cubic ordered Cd0.75Zn0.25Te in P-43m, cubic, substitutional Al impurity at the Zn site, in the growth environment that most promotes this defect
functional: ML-r2SCAN+rVV10 with HSE06 band edges
remark: further charges may be stable
formation energy with the Fermi level at midgap: -0.14 eV

cubic ordered Cd0.125Zn0.875Se in F-43m, cubic, native Cd interstitial, in the growth environment that most promotes this defect
functional: ML-r2SCAN with HSE06 band edges
remark: further charges may be stable
formation energy with the Fermi level at midgap: 1.75 eV

monoclinic ordered CdSiAs0.5P1.5 in C2, monoclinic, As monovacancy, in the growth environment that most promotes this defect
functional: ML-r2SCAN with HSE06 band edges
remark: further charges may be stable
formation energy with the Fermi level at midgap: 2.38 eV

orthorhombic ordered Sr0.5Ca0.5CO3 in Pmc21, orthorhombic, substitutional Ti impurity at the Sr site, in the growth environment that most promotes this defect
functional: ML-r2SCAN with HSE06 band edges
remark: further charges may be stable
formation energy with the Fermi level at midgap: 2.00 eV

monoclinic Ta2BeB2O9 in P21/m, monoclinic, Be monovacancy, in the growth environment that most promotes this defect
functional: ML-r2SCAN with HSE06 band edges
remark: further charges may be stable
formation energy with the Fermi level at midgap: 1.96 eV

tetragonal ordered Ge0.75Si0.25 in P-4m2, tetragonal, substitutional Zn impurity at the Ge site
functional: an ML model of the study of a defect (r2SCAN, against HSE06's band edges)
remark: further charges may be stable
energy of formation of the defect with the Fermi energy at the gap centre, in the growth limit that favours it: 0.81 eV

monoclinic ordered CuInTe0.5S1.5 in C2, monoclinic, H interstitial
functional: an ML model of the study of a defect (r2SCAN, against HSE06's band edges)
remark: further charges may be stable
energy of formation of the defect with the Fermi energy at the gap centre, in the growth limit that favours it: 1.36 eV

Na4UO5 in I4/m, Na vacancy, in the growth that favours it most
functional: ML-r2SCAN with HSE06 band edges
remark: further charges may be stable
formation energy with the Fermi level at midgap: 0.89 eV

tetragonal Hf2ON2 in I4/mmm, tetragonal, substitutional C impurity at the O site, in the growth environment that most promotes this defect
functional: ML-r2SCAN with HSE06 band edges
remark: further charges may be stable
formation energy with the Fermi level at midgap: 4.46 eV

SrZnO2 in P3121, Cr on Zn's site, in the growth that favours it most
functional: ML-r2SCAN with HSE06 band edges
remark: further charges may be stable
formation energy with the Fermi level at midgap: 0.30 eV

rhombohedral K3Ag3P2 in R-3m, rhombohedral, K antisite on the Ag site, in the growth environment that most promotes this defect
functional: ML-r2SCAN+rVV10 with HSE06 band edges
remark: further charges may be stable
formation energy with the Fermi level at midgap: 1.42 eV

monoclinic GaTe in C2/m, monoclinic, Co interstitial, in the growth environment that most promotes this defect
functional: ML-r2SCAN+rVV10 with HSE06 band edges
remark: further charges may be stable
formation energy with the Fermi level at midgap: 1.56 eV

monoclinic Cd4Bi9Sb3Te3S19 in Cc, monoclinic, Cd monovacancy, in the growth environment that most promotes this defect
functional: ML-r2SCAN+rVV10 with HSE06 band edges
remark: further charges may be stable
formation energy with the Fermi level at midgap: 0.44 eV

Na6MoN4 in P63mc, Pm on Mo's site, in the growth that favours it most
functional: ML-r2SCAN with HSE06 band edges
remark: further charges may be stable
formation energy with the Fermi level at midgap: 3.23 eV

Mg2NbN3 in C2/c, Al on Mg's site, in the growth that favours it most
functional: ML-r2SCAN with HSE06 band edges
remark: further charges may be stable
formation energy with the Fermi level at midgap: 0.25 eV

tetragonal Cu2MgTiS4 in P-42m, tetragonal, Mg monovacancy, in the growth environment that most promotes this defect
functional: ML-r2SCAN with HSE06 band edges
remark: further charges may be stable
formation energy with the Fermi level at midgap: 0.95 eV

triclinic ordered GeSe0.75S0.25 in P-1, triclinic, S antisite on the Ge site, in the growth environment that most promotes this defect
functional: ML-r2SCAN+rVV10 with HSE06 band edges
remark: further charges may be stable
formation energy with the Fermi level at midgap: 1.84 eV

tetragonal Ag2BeHfSe4 in I-42m, tetragonal, Be monovacancy, in the growth environment that most promotes this defect
functional: ML-r2SCAN+rVV10 with HSE06 band edges
remark: further charges may be stable
formation energy with the Fermi level at midgap: 0.12 eV

orthorhombic Cu2MoSe4 in Fddd, orthorhombic, Na interstitial
functional: an ML model of the study of a defect (r2SCAN, against HSE06's band edges)
remark: further charges may be stable
energy of formation of the defect with the Fermi energy at the gap centre, in the growth limit that favours it: 0.72 eV

tetragonal GaB3As4 in I-42m, tetragonal, H interstitial
functional: an ML model of the study of a defect (r2SCAN+rVV10, against HSE06's band edges)
remark: further charges may be stable
energy of formation of the defect with the Fermi energy at the gap centre, in the growth limit that favours it: 2.26 eV

monoclinic MgV2O6 in C2/m, monoclinic, substitutional Ni impurity at the Mg site
functional: an ML model of the study of a defect (r2SCAN, against HSE06's band edges)
remark: further charges may be stable
energy of formation of the defect with the Fermi energy at the gap centre, in the growth limit that favours it: 0.28 eV

ZnAs2O4 in P21/c, Li on Zn's site, in the growth that favours it most
functional: ML-r2SCAN+rVV10 with HSE06 band edges
remark: further charges may be stable
formation energy with the Fermi level at midgap: 0.47 eV

orthorhombic RbCdCl3 in Pnma, orthorhombic, substitutional In impurity at the Cd site, in the growth environment that most promotes this defect
functional: ML-r2SCAN+rVV10 with HSE06 band edges
remark: further charges may be stable
formation energy with the Fermi level at midgap: -0.33 eV

monoclinic Ga4SiO8 in C2/m, monoclinic, native Ga interstitial, in the growth environment that most promotes this defect
functional: ML-r2SCAN with HSE06 band edges
remark: further charges may be stable
formation energy with the Fermi level at midgap: 0.45 eV